Approximate values: calculated results with some random noise added.

The value we adopt for the approximate r²SCAN segregation energy (from the interior of Si0.5Ge0.5) of interstitial Na at the Si₀.₅Ge₀.₅/Si(111) interface (1.95×10¹⁴ per cm²) (remark: the alloy is an ordered stand-in) is -0.10 eV.
System: interstitial Sb (Sbᵢ) diffusion in hafnium silicate (HfSiO₄) (I4₁/amd, zircon-type, singly negative); functional: approximate r²SCAN; upper bound on the migration barrier (in all three dimensions): 0.9 eV.
Result for a vacancy–C defect pair (V_N–C_N) in β-silicon nitride, approximate HSE06 level, metastable transition level below conduction band (+2/+1): about 4.31 eV.
Property: transition level above valence band (+1/0); system: In on Hf's site next to interstitial Cu in monoclinic HfO2 (P21/c); approximate PBE0 value: about 2.66 eV.
What does approximate HSE06 give for the migration barrier (in all three dimensions) of vanadium migration by the interstitial mechanism in GaAs (F-43m, zinc-blende, charge +2, unpaired electrons: 3)? about 1.6 eV.
Based on approximate HSE06, the transition level above valence band (+1/0) for a Nb–Ga defect pair (Nb_Sn–Ga_Sn) in rutile tin dioxide (P4₂/mnm) is estimated at -0.04 eV.
In the case of V_O-mediated C_O diffusion in silica (SiO₂) (P3₂21, α-quartz, doubly negative) (remark: The r2SCAN search in the smaller supercell gave a path whose top lies 0.4 eV above this path's highest saddle in that same cell; In r2SCAN a form with the empty site further from the guest, or the host further rearranged, lies up to 0.8 eV below the lowest compact form; The r2SCAN search in 72 sites also met a path whose top is at only about 4.2 eV; The lowest form's or the saddle's largest moves, in the smaller cell and then in HSE06, add up to over 0.8 Å, so HSE06's value is less sure), the migration barrier (along [0 0 1]) from approximate r²SCAN is about 4.13 eV.
In approximate r²SCAN, the segregation energy per defect associated with a Σ5(310) grain boundary in Mo with C in hole 1 and C in hole 3 and S for its roomy atom and S for its tight atom, in a 3-fold cell is -1.3 eV.
Entry for a tetragonal Pd₄S (110)/orthorhombic Si₂N₂O (100) junction (remark: this method failed a lab check: work of separation): approximate r²SCAN+rVV10 work of separation = about 2.1 J/m².
At the approximate r²SCAN+rVV10 with HSE06 band edges level, the valence offset (film less substrate) for post-perovskite CaPtO₃ (110) with a cubic BeSe (110) overlayer is about -0.18 eV.
Using approximate HSE06, we find that the metastable transition level below conduction band (+1/0) for a N–N defect pair (N_O–N_O) in IGZO (InGaZnO₄) (P2/m, an ordered alloy) is about 1.08 eV.
Within approximate HSE06, the metastable transition level below conduction band (+1/0) for Be on Ga's site next to Be on Ga's site in wurtzite GaN (P63mc) (remark: the host may rearrange around Be_Ga–Be_Ga(+1)) comes to 2.3 eV.
